Surrogate-model predictions for possibly hypothetical materials:

When triclinic C13H10N2O3 (#2) is calculated with ML-HSE06 hybrid DFT, the predicted energy band gap is 2.9 eV.